Surrogate-model predictions

Formula; Space group; System; Method; Remark; Result
fluorite CeO2; -; C on Ce's site next to Li on Ce's site; ML-predicted HSE06; -; charge-conserving binding energy for C_Ce(0) + Li_Ce(-2) → C_Ce–Li_Ce(-2) 1.05 eV
orthorhombic Si2N2O; -; Zn on the Si sublattice and Al on the Si sublattice side by side; ML-estimated HSE06; -; pair binding energy at total charge 0 0.66 eV
β-Ga2O3; -; Ta occupying one Ga site paired with a single Sn atom replacing Ga at nearest-neighbour distance; ML-estimated HSE06; -; binding energy for E_F pinned at the host's own trapped hole's level -0.68 eV
ZrO2; -; 0 state of Co(i), tetragonal; ML-r2SCAN; -; migration barrier 1.43 eV
InGaZnO4; P2/m; Ag on Zn's site next to Zn on In's site, an ordered alloy; ML-estimated HSE06; shallow levels aren't counted; +1/0 ionization level above the VBM 0.27 eV
hexagonal La2O3; -; vacancy-mediated C_O (V_O partner) [+2]; surrogate r2SCAN; -; rate-limiting migration barrier 1.04 eV
HfZrO4; Pc; complex of a La_Hf substitution and a F atom at an interstitial site, an ordered alloy; estimated HSE06; shallow levels aren't counted; ε(0/-2) measured down from the conduction band edge 4.08 eV
cubic diamond (C); -; first-neighbour pair formed by Fe occupying one C site and the As_C substitutional defect; ML-HSE06; shallow levels aren't counted; +2/+1 charge-state transition energy above the VBM 0.37 eV
zinc-blende GaAs; -; Ni on Ga's site next to Si on Ga's site; ML-HSE06; -; binding energy with pair and constituents neutral 1.43 eV
GaN; -; P atom at an interstitial site in the +5 charge state, wurtzite; ML-estimated HSE06; -; energy barrier for diffusion (excluding formation) 2.53 eV
Al2O3; C2/m; Re hopping via vacancies, θ-phase, on Al's site, paired with a vacancy of Al, charge -4; ML-r2SCAN; -; migration barrier 2.59 eV
zinc-blende InP; -; nearest-neighbour configuration of a single Ni interstitial and the F interstitial; surrogate HSE06; shallow levels aren't counted; 0/-1 charge-state transition energy above the VBM 0.72 eV
4H-SiC; -; nearest-neighbor pair of a lithium atom at an interstitial site and an extra, interstitial copper atom; ML-HSE06; shallow levels aren't counted; +2/0 level relative to the VBM 2.03 eV
B4 ZnO; -; F-on-O substitution paired with the N_O substitutional defect at nearest-neighbour distance; surrogate HSE06; -; binding energy, neutral complex from neutral partners 1.72 eV
bulk hexagonal BN; -; Al_B-Re_B complex; ML-predicted HSE06; -; E_B (neutral) 0.67 eV
β-Si3N4; -; complex of a C atom occupying a Si site and a C atom occupying a Si site; ML-predicted HSE06; shallow levels aren't counted; +1/0 ionization level above the VBM 1.32 eV
rutile TiO2; P42/mnm; B_Ti-Nb_Ti pair; ML-HSE06; shallow levels aren't counted; 0/-1 thermodynamic level (from VBM) 3.16 eV
hafnon, HfSiO4; -; Mo at a Hf site paired with Ti at a Hf site; ML-predicted HSE06; -; pair binding energy at total charge -4 -0.85 eV
Cu2O; Pn-3m; Ca at a Cu site paired with P substituting for O; estimated HSE06; -; energy lowering upon pairing, Ca_Cu(+1) + P_O(-1) → Ca_Cu–P_O(0) 0.66 eV
zinc-blende GaSb; F-43m; Mn_Ga-Zn_Ga pair; estimated HSE06; shallow levels aren't counted; thermodynamic -1/-2 level above the valence band 0.41 eV
Si-I; -; nearest-neighbor pair of an Au_Si substitution and Ag substituting for Si; ML-estimated HSE06; -; fixed-charge binding energy for Ag_Si(0) + Au_Si(0) → Ag_Si–Au_Si(0) 1.72 eV
m-HfO2; -; N on O's site next to N on O's site; ML-HSE06; -; fixed-charge binding energy (q = +4) 2.91 eV
rutile GeO2; P42/mnm; Fe in place of one Ge atom next to substitutional Ga on the Ge sublattice; ML-HSE06; -; binding energy (attraction positive) for Fe_Ge(-1) + Ga_Ge(-1) → Fe_Ge–Ga_Ge(-2) -0.44 eV
zinc-blende ZnS; F-43m; first-neighbour pair formed by S at a site normally held by Zn and substitutional Si on the S site; ML-predicted HSE06; -; binding energy in the neutral charge state 1.83 eV